Learned estimates of DFT results for real and hypothetical materials.

When Fe<sub>2</sub>Ra<sub>2</sub>GeO<sub>7</sub> [I4<sub>1</sub>/a] is calculated with ML-r2SCAN+U and HSE06, the high-frequency dielectric constant is 3.71.